These calculated values have been blurred a little, so none is exact

m-HfO2, S on O's site next to interstitial N / approximate HSE06 (remark: S_O–N_i(+8) may not be converged; S_O–N_i can rearrange into a lower defect; the host may rearrange around S_O(+6); S_O(+6) may not be converged; N_i can rearrange into a lower defect; a level of S_O–N_i may be missing) / binding energy (positive if they attract) (S_O(+6) + N_i(+2) → S_O–N_i(+8)) -1.53 eV
wurtzite GaN in P63mc, Li on Ga's site next to Li on Ga's site / approximate HSE06 (remark: Li_Ga–Li_Ga(-4) may not be converged) / association energy for Li_Ga(-2) + Li_Ga(-2) → Li_Ga–Li_Ga(-4) -2.1 eV
wurtzite AlN, Be on Al's site next to a vacancy of Al / approximate HSE06 (remark: Be_Al–v_Al(+2) can rearrange into a lower defect; the host may rearrange around Be_Al–v_Al(+2); Be_Al–v_Al can rearrange into a lower defect; v_Al can rearrange into a lower defect) / energy released by the reaction Be_Al(0) + v_Al(+1) + h⁺ → Be_Al–v_Al(+2) 1.9 eV